Estimates, from a fitted model

ML-estimated highest phonon frequency ω_max [cm⁻¹]:
Al1.96Sn0.04NiTm: 370
Te2Pd3Se8: 249
Rb2TcI6: 202
K6Tb4Mo3O18: 864
LiAgS: 307
Sr8Ge4As6O31: 949
ErInO3: 625
NaPS2O9: 1432
NdGa3B0.8Y3.2O12: 1007
B4N: 1304
CoFeS5P [Pnma]: 569
Pb3VO4F3: 942
Co2W: 310
Fe4Nb2Se9: 298
Ca2BeAs2: 513
NaCuBrO: 610